All values below are estimates from a machine-learned model of what the named method would give, not calculations or measurements. Some random noise has been added.

Evaluating the association energy for neutral pair from neutral constituents (energy released on pairing) for the (Ni_{B}–Cu_{i}) defect complex in cubic boron arsenide (F-43m) with ML-predicted HSE06 gives about 1.22 eV.
ML-predicted HSE06 | the Nb-C pair (Nbᵢ–C(Sc)) in cubic Sc₂O₃ | binding energy of the complex (positive means attraction) for neutral pair from neutral constituents | 5.0 eV
For the N_{i}–W_{i} center in Si2N2O (Cmc21, no. 36), the ML-predicted HSE06 Eb for neutral defects (energy released on pairing) is 5.9 eV.
The value we adopt for the ML-predicted HSE06 association energy (neutral defects, energy released on pairing) of the Mn–Fe complex (Mnᵢ–Feᵢ) in CuAu-I ordered In₀.₅Ga₀.₅As (P-4m2, #115, ordered alloy structure) is 2.0 eV.
The ML-predicted HSE06 functional places the pair binding energy (neutral defects, > 0 is attractive) for Na at an interstitial site adjacent to Se substituting for O in θ-alumina (C2/m, monoclinic) at -0.3 eV.
